Machine-learning estimates, not calculations

Compound & Theory & Work of separation per unit area [J m-2] \\
\hline
cubic trivanadium silicide (100)/hexagonal magnesium(10-10) stack & ML-r²SCAN+rVV10 & 2.19 \\
hexagonal lead iodide (0001)/cubic barium sulfide (100) stack & ML-r²SCAN+rVV10 & 0.25 \\